A fitted model's guesses (not first-principles results):

## Ni3SO6 in P21/c
ML-r2SCAN+U results
predicted electronic band gap Eg with SOC included: 3.16 eV

## MgRuBiO6 in P42nm
ML-DFT-r2SCAN results
largest local spin moment inside an integration sphere: 1.00 Bohr magnetons